Learned estimates of DFT results for known or invented materials (not calculations):

compound & space group & method & L* (CIELAB colour) \\
\hline
rhombohedral AgBa$_3$Pt$_8$ & R3m & ML-DFT (r2SCAN) & 78.6 \\
tetragonal HfIn$_2$Na$_2$Rh$_2$Ti & I$\bar{4}$m2 & ML-DFT (r2SCAN) & 75.3 \\
rhombohedral Bi$_4$Np$_3$ & R3m & ML-r2SCAN+rVV10 & 74.4 \\
Y3Au2Co7 & R-3m & ML-DFT (r2SCAN) & 80.0 \\
orthorhombic AlNbPd$_2$Pt$_6$Sc$_2$ & Amm2 & ML-DFT (r2SCAN) & 79.1 \\
BaLa2Cu2 & C2/m & ML-DFT (r2SCAN) & 81.0 \\
Ti5Si2Nb & I4/mcm & ML-DFT (r2SCAN) & 76.9 \\
Ta3FeRhO3 & P3 & ML-DFT (r2SCAN) & 72.1 \\
trigonal La$_2$MgZn$_6$ & P$\bar{3}$m1 & ML-DFT (r2SCAN) & 84.0 \\
hexagonal C$_2$GaNb$_4$Pt & P$\bar{6}$m2 & ML-DFT (r2SCAN) & 77.1 \\
ZnY2Au & P4/mmm & ML-DFT (r2SCAN) & 74.4 \\
rhombohedral La$_2$PtTe & R$\bar{3}$m & ML-r2SCAN+rVV10 & 53.0 \\